Estimated by a model fitted to DFT

formula; space group; case; theory; result
monoclinic HfO2; P21/c; Si on O's site next to interstitial F; ML-predicted HSE06; binding energy of the complex for Si_O•• + F_i′ -> (Si_O-F_i)• (energy cost of separating the pair) 2.27 eV
4H-SiC; P63mc; Be–F defect pair (Be_C–F_C); ML-estimated HSE06; binding energy of the complex for Be_C′′ + F_C• -> (Be_C-F_C)′ (energy cost of separating the pair) 1.93 eV